These calculated values have been blurred a little, so none is exact.

Using approximate HSE06, we find that the pair binding energy (positive if bound) for neutral defects for the (Al_C–Al_C) defect complex in diamond (C) is about 3.27 eV.
The entry for AlN on GaN(0001) with F incorporated interstitially at the interface (2D concentration of 2.85×10¹⁴ atoms per cm²) records the approximate HSE06 segregation energy from bulk GaN as about -0.57 eV.
System: the (Zr_Al–N_O) defect complex in alpha-Al2O3 (R-3c); functional: approximate PBE0; double donor level (+/2+) above Ev: 1.67 eV.
Entry for MoSi2N4 on WTeSe: approximate r2SCAN+rVV10 with HSE06 band edges conduction-band edge of MoSi2N4 above that of WTeSe = about 0.19 eV.
Note that the approximate HSE06 partition energy in AlAs relative to GaAs for H as an interstitial at the interface of AlAs on GaAs(001) (1.56×10¹⁴ per cm²) (remark: a nearly equal site gives another shift) is about -0.14 eV.
In this work, the Ec − EF at the interface for P-4m2 CdZnTe2(100) [zincblende (110)] covered by Pm-3m TiRe(110) (remark: this method failed a lab check: a barrier's change between two metals on one substrate) at the approximate r2SCAN+rVV10 with HSE06 band edges level is 0.7 eV.
With exchange and correlation described by approximate r2SCAN, the unrelaxed Wad for Bi3Co on HfO2 (remark: a learned potential made the glass) is about 0.11 J/m².
[approximate r2SCAN] The highest solute-jump saddle-point energy Esp for Ta migration by the vacancy mechanism in Ir (Fm-3m, fcc, on Ir's site, paired with a vacancy of Ir) is about 2.54 eV.
Within approximate r2SCAN (Ansatz, relaxing), the E_seg per defect for a (10-13) grain boundary in Ru with interstitial C at site 1 and substitutional C at the loose site comes to about -0.3 eV.
